Estimates, from a fitted model

For each compound: ML-estimated band-gap energy [eV]; ML-estimated volume per atom [Å³]; ML-estimated high-frequency dielectric constant; ML-estimated formation enthalpy [eV per atom]
Al0.64In0.13B0.2208C0.0092N: 4.4, 10.31, 4.4, -1.24
Si0.73Ge0.27: 1.0, 20.6, 12, -0.05
SbBr2N: 2.5, 27.5, 5.3, -0.18
Zn₀.₀₅Ca₀.₉₅O: 6.7, 13.70, 3.4, -3.22
Ni₀.₂Mg₀.₈PtF₆: 3.3, 12.16, 2.6, -2.24
NdTm₃S₆: 2.3, 22.7, 6.5, -2.35
Li₂PdI₆: 1.1, 32.2, 6.3, -0.68
AgIn₂SbS₂: 0.9, 27.2, 8, -0.39